ML-r²SCAN gives the (100) facet of BiScTe2 [P21/m, no. 11] a surface formation energy of 0.2 J/m².

ML-HSE predicts that SrCa2Al2N4 [Cm, no. 8] has a high-frequency relative permittivity of 4.8.